Rough figures, taken from calculations and perturbed at random

Crystal	Case	Theory	Remark	Result
diamond cubic Si	interstitial N immediately neighbouring one C atom in place of a host Si atom	approximate HSE06	-	fixed-charge binding energy (q = +1) 0.85 eV
zinc-blende GaAs	O on the As site next to interstitial H	approximate HSE06	the host may rearrange around O_As(-1)	Fermi-level-dependent binding energy at the conduction band's bottom 1.28 eV
β-Ga2O3	complex of Al substituting for Ga and an extra, interstitial O atom	approximate HSE06	-	binding energy of the +1 complex 0.45 eV
germanium	0 state of Ni_i	approximate r2SCAN	-	rate-limiting migration barrier (in all three dimensions) 0.2 eV